| Crystal | Symmetry | Case | Functional | Formation energy [eV] |
|---|---|---|---|---|
| CsYbCdO3 | Cmcm | neutral V(O) center, O-rich growth conditions | ML-DFT-r2SCAN | 3.27 |
| ZnRuSb | F-43m | neutral V(Sb) center, Sb-rich growth conditions | ML-DFT-r2SCAN | 2.45 |
| Co6IrPt5 | Cmmm | neutral V(Pt) center, Pt-rich growth conditions | ML-DFT-r2SCAN | 1.98 |
| Y5Ni2Ag3Pb5 | Imm2 | neutral V(Pb) center, Pb-rich growth conditions | ML-DFT-r2SCAN | 2.33 |
| Zn2Ga3Ag3Hg4S12 | P-1 | neutral V(Ag) center, Ag-rich growth conditions | ML-DFT-r2SCAN | 1.15 |
| YCo2AsN | Cmcm | neutral V(N) center, N-rich growth conditions | ML-DFT-r2SCAN | 2.18 |
| CSiS4 | I-4 | neutral V(S) center, S-rich growth conditions | ML-DFT-r2SCAN | 1.75 |
| Cu3BeO4 | P42/mmc | neutral O vacancy, O-rich | ML-DFT-r2SCAN | 2.90 |